Estimated by a model fitted to DFT

Compound; Symmetry; Case; Method; Binding energy Eb (positive if bound) for As(O)^{-} + In(Hf)^{-} -> (As(O)-In(Hf))^{2-} [eV]
monoclinic hafnium(IV) oxide; P21/c; In(Hf)-As(O) complex; ML-estimated hybrid DFT (HSE06); 0.17